Machine-learning estimates for known or invented materials (not simulated directly)

When the MgNi₂₁In₆C₇(213̄1) surface [R3̄] is calculated with ML-RPBE, the ΔE_N (RPBE) is 0.0 eV.
We ran ML-PBEsol on Sr₂Zn₄Pt₃Rh₃ [P6/mmm] and found that its K0 is 133 GPa.
When the (0001) surface of CsTaW8Se6S12 [P63/mmc] (from the bulk band edges) is calculated with ML-r2SCAN+rVV10, the ionization energy is 3.3 eV.
When Y5HfCr7C12 [P31m] is calculated with ML-r²SCAN, the K0 is 175 GPa.
We ran ML-r²SCAN on the SrInGe₄N₇(112̄0) surface [P6₃mc] and found that its ionization energy is 5.7 eV.
We ran ML-r2SCAN+rVV10 on ML MoSe₂ contacted by Pt(110) and found that its rigid work of separation is 1.5 J m-2.
We ran ML-r²SCAN on a neutral O vacancy (V_O) in NpO(SO₄) [C2/c] (O-rich) and found that its defect formation energy is 3.0 eV.
When NbGa₆Al₅ [Cmmm] is calculated with ML-r²SCAN, the Drude plasma frequency is 5.2 eV.
We ran ML-HSE06 on the MgSi₂B₁₂(110) surface [Cmc2₁] (from the bulk band edges) and found that its ionization energy is 5.4 eV.
When NaScCu₂Ir₂Se₂S₅ [Cc] is calculated with ML-r²SCAN, the K0 is 82 GPa.
When GeSi₈C₉ [Imm2] (at 300 K) is calculated with ML-r²SCAN, the lattice thermal conductivity κl in the absence of isotopic disorder is 251 W/(m·K).
We ran an ML model of a learned potential on a-La₀.₃₆Mg₀.₃₃Si₀.₃₁O₁.₄₉ and found that its mass density is 4.4 g cm⁻³.
We ran ML-r2SCAN+rVV10 on the K₂Zn(CO₃)₂·4H₂O(101) surface [P2₁/c] (from the bulk band edges) and found that its ionization energy is 5.9 eV.
When NaNC [P6₃/mmc] (temperature: 300) is calculated with ML-r2SCAN+rVV10, the isotopically pure average lattice thermal conductivity at 300 K (r2SCAN, BTE) is 5 W/(m·K).
When Rb₂TcH₉ [P6̄2m] (at 300 K) is calculated with ML-r²SCAN, the lattice thermal conductivity κl in the absence of isotopic disorder is 1.3 W/(m·K).
We ran ML-r2SCAN+U+rVV10 and HSE06 on GaF₅ [P6₃/m] and found that its total (electronic + ionic) dielectric constant is 5.0.
When a-Mg₀.₅₅Zr₀.₂₃Ta₀.₂₂O₁.₅₆ is calculated with ML-r2SCAN+rVV10 (remark: a learned potential made the glass), the mass density is 5.4 g cm⁻³.
We ran ML-r²SCAN on amorphous P67Li33 oxide (remark: a learned potential made the glass) and found that its static relative permittivity is 5.5.
We ran ML-r²SCAN on CaPt₃Ge [P4mm] and found that its predicted energy gap is 0.0 eV.
We ran an ML model of a dielectric-dependent hybrid + spin-orbit coupling on the PbZr₀.₇₅Ti₀.₂₅O₃–LaScO₃ heterointerface, (001) orientation, at the in-plane lattice constant of Ba₀.₅Sr₀.₅ZrO₃ (remark: this method failed a lab check) and found that its VBM of PbZr₀.₇₅Ti₀.₂₅O₃ relative to LaScO₃ is 0.8 eV.
We ran ML-PBEsol on BaEuMg₅In [Pm3̄m] and found that its electron-phonon resistivity at 300 K is 36 μΩ cm.
When Y₂Al₂Sn₂As [R3̄m] is calculated with ML-r2SCAN+rVV10, the G is 34 GPa.
We ran ML-r2SCAN+rVV10 on a stack of two AgCTeO₃F₃ monolayers (remark: this method failed a lab check) and found that its work of separation W_sep is 0.28 J m-2.
When Cu(100) covered by ZnCO₃(101̄4), coincidence cell 4 is calculated with ML-r2SCAN+rVV10 (remark: this method failed a lab check), the W_sep is 0.9 J m-2.